{"formula": "Ga4Au2Sr3", "sg": "C2/m, No. 12", "xc": "ML-r²SCAN", "density [g/cm³]": 6.85}
{"formula": "GaZn2CuSe4", "sg": "I-42m, No. 121", "xc": "ML-HSEsol", "density [g/cm³]": 5.46}